Estimates, from a fitted model

Columns: ML-estimated band gap [eV]; ML-estimated average atomic volume [Å³ per atom]; ML-estimated formation enthalpy [eV per atom]
KNb$_2$O$_5$ is 3.09 14.43 -2.8
EuGa(SbO$_4$)$_2$ is 3.25 12.14 -2.2
K$_2$ZrSO$_6$ is 5.00 13.85 -2.5
Cu$_3$PTe$_{0.3}$S$_{2.7}$Se is 1.83 18.93 -0.31
Ag$_{1.9}$Rb$_{0.1}$BiO$_3$ is 1.37 15.52 -0.69
GaSe0.9Te0.1 is 1.95 24.9 -0.8
Mg$_2$AsI$_5$S is 2.24 33.1 -0.9
K$_2$SnI$_5$F is 1.55 38.0 -1.3